- BaGa2 [P-3m1], (01-11) surface: ML-BEEF-vdW, on RPBE's structures adsorption energy of H by BEEF-vdW -0.31 eV
- AlSb(001) with a NiSi overlayer: ML-DFT (r2SCAN) interface energy 1.12 J/m²